Task: estimate the ML-r2SCAN meta-GGA result for melt-quenched amorphous Mo₆₂Si₈B₃₀ (remark: a learned potential made the glass).
Answer: ΔEf -0.07 eV per atom

Task: estimate the ML-r2SCAN meta-GGA result for Cs₂MgGe₄ [F-43m, cubic].
Answer: bulk modulus B0 24.5 GPa

Task: estimate the ML-r2SCAN meta-GGA result for K2Hg2Zn [I4/mmm].
Answer: ΔHf -0.18 eV per atom

Q: What does ML-HSE06 with spin-orbit coupling where it matters, averaged at 300 K, over all directions give for LiCa₄LaMg₂S₈ [C2/m, monoclinic]?
A: The average hole effective mass (HSE06) is 1.23 mₑ.

Task: estimate the ML-r2SCAN+rVV10 result for Rb2ThBr2F4 [C2/m].
Answer: effective mass of electrons 2.40 mₑ

Q: What does an ML model of the study of adsorption in HSE06 (starting from r2SCAN's structures) give for a (11-20) slab of Zr₃Fe₈Co [R3m, rhombohedral]?
A: The adsorption energy E_ads of O at the HSE06 level is -2.40 eV.

Q: What does ML-HSE06 hybrid DFT give for BaCa₂O₂S [P2₁/m, monoclinic]?
A: The estimated band gap Eg is 3.75 eV.

Q: What does ML-HSE06 + SOC give for Al0.1875Ga0.8125As0.3125Sb0.6875/In0.3125Ga0.6875As0.25Sb0.75 on GaSb(001) (remark: this method failed a lab check)?
A: The barrier height for holes going from Al₀.₁₈₇₅Ga₀.₈₁₂₅As₀.₃₁₂₅Sb₀.₆₈₇₅ to In₀.₃₁₂₅Ga₀.₆₈₇₅As₀.₂₅Sb₀.₇₅ is -0.06 eV.

Q: What does ML-r2SCAN with HSE06's shift give for glassy Hf₀.₅₇W₀.₃₃Si₀.₁ON₀.₈₈₇ (remark: a learned potential made the glass; this method failed a lab check)?
A: The estimated optical band gap (Tauc) is 3.13 eV.

Q: What does ML-r2SCAN+rVV10 give for a (01-12) slab of ZnSeS [R3m, rhombohedral]?
A: The surface formation energy is 0.39 J m-2.

Q: What does an ML model of a dielectric-dependent hybrid + SOC give for the PbTiO₃/LaSc₀.₂₅Y₀.₇₅O₃ interface grown on CaZrO₃(001) (remark: this method failed a lab check)?
A: The barrier height for electrons going from PbTiO₃ to LaSc₀.₂₅Y₀.₇₅O₃ is 3.36 eV.

Task: estimate the ML-HSE06 + SOC result for In0.0625Al0.6875Ga0.25As/In0.0625Al0.9375P0.6875Sb0.3125 on GaAs(110) (remark: this method failed a lab check).
Answer: barrier height for holes going from In₀.₀₆₂₅Al₀.₆₈₇₅Ga₀.₂₅As to In₀.₀₆₂₅Al₀.₉₃₇₅P₀.₆₈₇₅Sb₀.₃₁₂₅ -0.21 eV